Q: What does ML-r²SCAN give for the (110) face of cubic ZnY2Te (Fd-3m)?
A: The surface energy is 0.77 J/m².

Task: estimate the ML model of a dielectric-dependent hybrid + SOC result for the SrZrxSn1−xO3 (x = 0.75)–BaxCa1−xHfO3 (x = 0.5) heterointerface (substrate: SrTiO3(001)) (remark: this method failed a lab check).
Answer: hole barrier from the first layer into the second -0.10 eV

Task: estimate the ML-r²SCAN result for La4CoSn (F-43m).
Answer: predicted band gap 0.00 eV

Q: What does ML-r2SCAN+rVV10 give for amorphous Ag37Ge24Te29S10 (remark: a learned potential made the glass)?
A: The density is 6.61 g/cm³.

Task: estimate the ML-r²SCAN result for the (20-1) face of monoclinic Ta16Sc15SbO64 (C2) (from the bulk band edges).
Answer: ionization energy 6.69 eV

Task: estimate the ML-r²SCAN result for hexagonal YGe2NbO8 (P-6).
Answer: shear modulus 51 GPa

Q: What does ML-r2SCAN with HSE06 band edges give for substitutional Si on the In site in tetragonal ordered In0.5Ga0.5P (P-4m2) (optimal growth conditions for forming the defect) (remark: further charges may be stable)?
A: The formation energy with Fermi level in mid gap is 0.19 eV.

Q: What does ML-r2SCAN+rVV10 with HSE06 band edges give for substitutional Ga on the Sn site in kesterite SnZnAg2Te4 (remark: further charges may be stable)?
A: The transition level above valence band (0/-1) is 0.02 eV.

Q: What does ML-r2SCAN+rVV10 with HSE06 band edges give for substitutional La on the Sr site in orthorhombic AlGaSr2Se5 (Cmc21) (optimal growth conditions for forming the defect) (remark: further charges may be stable)?
A: The formation energy with Fermi level in mid gap is -0.22 eV.

Task: estimate the ML-r²SCAN result for cubic CoMnSi (F-43m).
Answer: plasma frequency 4.38 eV

Task: estimate the ML-r2SCAN on a learned potential's paths result for C diffusion via vacancies in hexagonal SrC3 (P-6m2) (path: the easiest).
Answer: migration barrier 1.45 eV

Task: estimate the ML-HSE06 + SOC result for Cd0.125Zn0.875O/Al0.0625Ga0.9375N on GaN(0001) (remark: this method failed a lab check).
Answer: electron barrier from the first layer into the second 0.75 eV